## monoclinic YVO4 (yttrium orthovanadate) in P2/c, No. 13, T/K = 300
ML-r2SCAN results
κL (isotopically pure): 5.3 W m-1 K-1